Estimates for ideal, clean interfaces

Q: What does surrogate r2SCAN+rVV10 give for the tetragonal CoGa3(100)/NaCl-type GdSb(100) interface?
A: The work of separation W_sep is 1.59 J m⁻².

Q: What does surrogate r2SCAN+rVV10 give for Pm-3m FeRh(100) on P63/mmc AuSn(10-10)?
A: The work of separation W_sep is 2.65 J m⁻².

Q: What does surrogate r2SCAN+rVV10 give for the defect chalcopyrite ZnAl2Te4(100)/cubic CuCl(100) interface?
A: The work of separation W_sep is 1.01 J m⁻².

Task: estimate the surrogate r2SCAN+rVV10 result for the tetragonal Mo3B2(110)/B1 MgO(100) interface (remark: this method failed a lab check: work of separation).
Answer: work of separation W_sep 1.32 J m⁻²

Task: estimate the surrogate r2SCAN+rVV10 result for Pm-3m TmTl(110) on Im-3m W(110).
Answer: work of separation W_sep 3.18 J m⁻²

Q: What does surrogate r2SCAN+rVV10 give for I41/amd Sn(100) on I-43d Y2C3(110)?
A: The work of separation W_sep is 1.84 J m⁻².

Task: estimate the surrogate r2SCAN+rVV10 result for Pnma LaAsTe(100) on Fm-3m PbS(100).
Answer: work of separation W_sep 0.92 J m⁻²

Q: What does surrogate r2SCAN+rVV10 give for the orthorhombic Cu2SnTe3(010)/tetragonal Nd2O2Te(103) interface (remark: this method failed a lab check: work of separation)?
A: The work of separation W_sep is 0.55 J m⁻².